Calculated results with some random noise added

alpha-quartz SiO2 [P3221], Mg on Si's site next to interstitial Na | approximate HSE06 (remark: the host may rearrange around Mg_Si–Na_i(+2); the host may rearrange around Mg_Si(+1); a lower state of Mg_Si(+1) may be missing) | pairing energy (Mg_Si• + Na_i• -> (Mg_Si-Na_i)••, positive if bound): 0.78 eV
zinc-blende Si0.5Ge0.5, defect pair of substitutional C on the Si site and a Si vacancy (CSi–VSi), chemically ordered alloy | approximate HSE06 (remark: C_Si–v_Si(-2) can rearrange into a lower defect; C_Si–v_Si can rearrange into a lower defect) | charge-state transition level (2-/1-) referenced to the VBM: 0.59 eV